Surrogate-model predictions

surrogate r²SCAN+rVV10 gives a Pnma PtGe (001)/P6$_{3}$/mmc Zr (0001) junction a work per unit area to separate the interface into two free surfaces of 3.77 J/m^2.

surrogate r²SCAN+rVV10 gives a F-43m CuI (100)/Fm-3m NaBr (100) junction a work per unit area to separate the interface into two free surfaces of 0.26 J/m^2.

surrogate r²SCAN+rVV10 gives a R-3m Bi (0001)/C2/m HgCdO$_{2}$ (11-1) junction (remark: this method failed a lab check: work of separation) a work per unit area to separate the interface into two free surfaces of 0.57 J/m^2.

surrogate r²SCAN+rVV10 predicts that a Pnma SrGd$_{2}$O$_{4}$ (100)/R-3 CrGeTe$_{3}$ (0001) junction has a work per unit area to separate the interface into two free surfaces of 0.42 J/m^2.

surrogate r²SCAN+rVV10 gives a P6/mmm HfB$_{2}$ (10-11)/Pm-3m HoTl (110) junction a work per unit area to separate the interface into two free surfaces of 2.7 J/m^2.

surrogate r²SCAN+rVV10 gives a P6$_{3}$/mmc Pt$_{2}$B (0001)/P-3m1 Ag$_{2}$F (01-11) junction a work per unit area to separate the interface into two free surfaces of 2.18 J/m^2.

surrogate r²SCAN+rVV10 predicts that a Fm-3m Al (110)/Pmmn CuTe (001) junction has a work per unit area to separate the interface into two free surfaces of 0.52 J/m^2.

surrogate r²SCAN+rVV10 predicts that F-43m BP(111)B on P-3m1 MgO2H2(0001) has a work per unit area to separate the interface into two free surfaces of 0.44 J/m^2.